Estimates, from a fitted model

Columns: ML-estimated thermal conductivity λ [W m⁻¹ K⁻¹]; ML-estimated fusion temperature [kelvins]; ML-estimated formation energy [eV/atom]
La6ZrCu3O14, 2.24 2040 -3.0
NbLiS3 (space group Cmc2_1), 1.57 1117 -1.2
Co2(BS3)(SH), 3.43 1090 -0.47
Te0.7Se0.3, 1.39 654 -0.03
CsCl2, 0.63 547 -1.6
BeMg3Te4, 4.44 1336 -0.9
Zr5S8, 12.1 1854 -1.8
ZnSnSbAs, 2.63 875 -0.17
Ta6CdNi3S19, 4.02 1463 -0.9
BiAgO2, 1.75 1201 -0.8
MnSnS2, 1.20 1199 -0.71
Sc2Pb2O7, 2.25 1744 -2.3
Ca0.8Sr0.2F2, 4.26 1532 -4.2
MgSiN2Ho0.0076Yb0.0124O0.03, 17.7 2139 -1.4
Tl2AgBiBr6, 0.214 645 -0.76
Sr3CdGaSiP5, 1.63 1558 -0.9
SiAg3P7, 1.60 1130 -0.13
Zn0.4Cr2Cd0.6Se4, 2.61 1468 -0.74
RuSn3 (space group Im-3), 6.5 1285 -0.18
Y4Sn3S12, 1.26 1397 -1.5
CaBa7O8, 1.28 2041 -2.9
Al0.8In0.2As, 12.4 1586 -0.53
NdFe0.4Pt1.6 (space group Fd-3m), 7.5 1736 -0.9
InCu0.68Ag0.3B0.75Te1.25, 1.49 876 -0.05
CuCr1.63Sn0.37Cl4, 0.75 769 -1.1
LiGa2AgO4, 4.47 1516 -1.9
Fe0.0409Cu0.9821Sb, 20.8 828 -0.04
Rb6PbSeCl12, 0.400 725 -1.6
H2TiO3, 2.97 861 -2.1
Ca4GdAl3O10, 2.09 2026 -3.5
NdSc3(BiO3)4, 1.20 1609 -2.5
Sr3In2As4, 1.50 1478 -0.9